According to ML-r²SCAN with HSE06 band edges, In on Cd's site in CdGa4As4Se (R3m) (in the growth that favours it most) (remark: further charges may be stable) has a defect formation energy E^f for a mid-gap Fermi level of -0.04 eV.

According to ML-r²SCAN+rVV10 with HSE06 band edges, a native sulfur interstitial in MgS (magnesium monosulfide) (P6_3mc, No. 186) (defect formation energy minimized over growth conditions) (remark: further charges may be stable) has a defect formation energy E^f for a mid-gap Fermi level of 1.42 eV.

According to ML-r²SCAN+rVV10 with HSE06 band edges, praseodymium incorporated on the erbium sublattice in CdErCsTe3 (Cmcm, No. 63) (defect formation energy minimized over growth conditions) (remark: further charges may be stable) has a defect formation energy E^f for a mid-gap Fermi level of 0.00 eV.

At the ML model of the study of a defect (r²SCAN, against HSE06's band edges, with one trapped carrier's self-interaction removed) level, yttrium incorporated on the strontium sublattice in TaRhSr2O6 (P2_1/c, No. 14) (remark: further charges may be stable) shows a ΔE_f of the defect at midgap under optimal growth conditions for its formation of 0.88 eV.

At the ML-r²SCAN with HSE06 band edges level, sodium incorporated on the potassium sublattice in K2CO3 (salt of tartar) (C2/c, No. 15) (defect formation energy minimized over growth conditions) (remark: further charges may be stable) shows a defect formation energy E^f for a mid-gap Fermi level of -0.05 eV.

At the ML-r²SCAN with HSE06 band edges level, a native oxygen interstitial in HgTiO3 (mercury titanate) (P2_12_12_1, No. 19) (defect formation energy minimized over growth conditions) (remark: further charges may be stable) shows a defect formation energy E^f for a mid-gap Fermi level of 2.30 eV.

At the ML-r²SCAN+rVV10 with HSE06 band edges level, Ba on Au's site in La3Au3Bi4 (I-43d) (in the growth that favours it most) (remark: further charges may be stable) shows a defect formation energy E^f for a mid-gap Fermi level of 5.34 eV.

At the ML-r²SCAN with HSE06 band edges level, Rh on Zn's site in Zn2Si2AsP3 (C2) (in the growth that favours it most) (remark: further charges may be stable) shows a defect formation energy E^f for a mid-gap Fermi level of 1.99 eV.

At the ML-r²SCAN+rVV10 with HSE06 band edges level, selenium incorporated on the antimony sublattice in chalcopyrite CdSiSb2 (defect formation energy minimized over growth conditions) (remark: further charges may be stable) shows a defect formation energy E^f for a mid-gap Fermi level of 1.34 eV.

According to ML-r²SCAN with HSE06 band edges, N on S's site in CdBeS2 (Pna21) (in the growth that favours it most) (remark: further charges may be stable) has a defect formation energy E^f for a mid-gap Fermi level of 2.04 eV.

According to ML-r²SCAN with HSE06 band edges, oxygen incorporated on the phosphorus sublattice in ZnSiP2 (zinc silicon diphosphide) (I-42d, No. 122) (defect formation energy minimized over growth conditions) (remark: further charges may be stable) has a defect formation energy E^f for a mid-gap Fermi level of 2.11 eV.

At the ML-r²SCAN with HSE06 band edges level, Br on O's site in LuBi2O4Br (P4/mmm) (in the growth that favours it most) (remark: further charges may be stable) shows a defect formation energy E^f for a mid-gap Fermi level of 2.27 eV.

At the ML-r²SCAN with HSE06 band edges level, a platinum-on-lanthanum antisite in PtLa2RaO5 (P4/mbm, No. 127) (defect formation energy minimized over growth conditions) (remark: further charges may be stable) shows a defect formation energy E^f for a mid-gap Fermi level of 1.49 eV.

At the ML-r²SCAN with HSE06 band edges level, a native oxygen interstitial in V3Mg4Sr2O8 (Pmmm, No. 47) (defect formation energy minimized over growth conditions) (remark: further charges may be stable) shows a defect formation energy E^f for a mid-gap Fermi level of 1.49 eV.

At the ML-r²SCAN with HSE06 band edges level, a cadmium-on-sulfur antisite in Bi3HgCu3Cd2S9 (Imm2, No. 44) (defect formation energy minimized over growth conditions) (remark: further charges may be stable) shows a defect formation energy E^f for a mid-gap Fermi level of 1.74 eV.

According to ML-r²SCAN+rVV10 with HSE06 band edges, Mg on Sc's site in Sc2GeTe4 (C2/m) (in the growth that favours it most) (remark: further charges may be stable) has a defect formation energy E^f for a mid-gap Fermi level of -0.03 eV.

At the ML model of the study of a defect (r²SCAN, against HSE06's band edges) level, interstitial H in Ca3Al2Ge3O12 (Ia-3d) (remark: further charges may be stable) shows a ΔE_f of the defect at midgap under optimal growth conditions for its formation of 0.91 eV.

According to ML-r²SCAN with HSE06 band edges, the sodium interstitial in In2Sc4O9 (P-3c1, No. 165) (defect formation energy minimized over growth conditions) (remark: further charges may be stable) has a defect formation energy E^f for a mid-gap Fermi level of 1.49 eV.

At the ML model of the study of a defect (r²SCAN, against HSE06's band edges) level, lead incorporated on the bismuth sublattice in bismutocolumbite (bismuth orthoniobate) (remark: further charges may be stable) shows a ΔE_f of the defect at midgap under optimal growth conditions for its formation of 0.26 eV.

According to ML-r²SCAN with HSE06 band edges, fluorine incorporated on the hafnium sublattice in HfS2 (hafnium(IV) sulfide) (Fd-3m, No. 227) (defect formation energy minimized over growth conditions) (remark: further charges may be stable) has a defect formation energy E^f for a mid-gap Fermi level of 2.49 eV.

According to ML-r²SCAN with HSE06 band edges, a native oxygen interstitial in LaOF (lanthanum oxide fluoride) (P4/nmm, No. 129) (defect formation energy minimized over growth conditions) (remark: further charges may be stable) has a defect formation energy E^f for a mid-gap Fermi level of 0.57 eV.

According to ML-r²SCAN with HSE06 band edges, fluorine incorporated on the sulfur sublattice in Bi2S3 (bismuth sulphide) (I4_1/amd, No. 141) (defect formation energy minimized over growth conditions) (remark: further charges may be stable) has a defect formation energy E^f for a mid-gap Fermi level of -0.22 eV.

According to an ML model of the study of a defect (r²SCAN+rVV10, against HSE06's band edges), the manganese interstitial in CdSb2 (I4_122, No. 98) (remark: further charges may be stable) has a ΔE_f of the defect at midgap under optimal growth conditions for its formation of 0.35 eV.

At the ML-r²SCAN with HSE06 band edges level, a bismuth-on-oxygen antisite in Bi3Al2Nb3La6O24 (R3m, No. 160) (defect formation energy minimized over growth conditions) (remark: further charges may be stable) shows a defect formation energy E^f for a mid-gap Fermi level of 3.59 eV.

According to ML-r²SCAN+rVV10 with HSE06 band edges, nitrogen incorporated on the sulfur sublattice in MgS3 (P-42_1m, No. 113) (defect formation energy minimized over growth conditions) (remark: further charges may be stable) has a defect formation energy E^f for a mid-gap Fermi level of 2.88 eV.

According to ML-r²SCAN with HSE06 band edges, Hf on Mg's site in MgTe2O5 (Pbcn) (in the growth that favours it most) (remark: further charges may be stable) has a defect formation energy E^f for a mid-gap Fermi level of 2.01 eV.

At the ML-r²SCAN with HSE06 band edges level, lanthanum incorporated on the sulfur sublattice in Bi2GaTi3S9 (P4/nnc, No. 126) (defect formation energy minimized over growth conditions) (remark: further charges may be stable) shows a defect formation energy E^f for a mid-gap Fermi level of 3.13 eV.

According to ML-r²SCAN with HSE06 band edges, iridium incorporated on the gallium sublattice in stannite GaZn2CuS4 (defect formation energy minimized over growth conditions) (remark: further charges may be stable) has a defect formation energy E^f for a mid-gap Fermi level of 1.95 eV.

According to an ML model of the study of a defect (r²SCAN+rVV10, against HSE06's band edges), sodium incorporated on the calcium sublattice in AgCaSF (Ibam, No. 72) (remark: further charges may be stable) has a ΔE_f of the defect at midgap under optimal growth conditions for its formation of -0.33 eV.

At the ML-r²SCAN with HSE06 band edges level, sulfur incorporated on the oxygen sublattice in Zn2BaO3 (Immm, No. 71) (defect formation energy minimized over growth conditions) (remark: further charges may be stable) shows a defect formation energy E^f for a mid-gap Fermi level of 2.21 eV.

At the ML-r²SCAN with HSE06 band edges level, a native zirconium interstitial in ZrBa3O5 (C2/c, No. 15) (defect formation energy minimized over growth conditions) (remark: further charges may be stable) shows a defect formation energy E^f for a mid-gap Fermi level of -0.27 eV.

According to an ML model of the study of a defect (r²SCAN, against HSE06's band edges), the hydrogen interstitial in Zn3Mg3Te4Se2 (P-4m2, No. 115) (remark: further charges may be stable) has a ΔE_f of the defect at midgap under optimal growth conditions for its formation of 1.81 eV.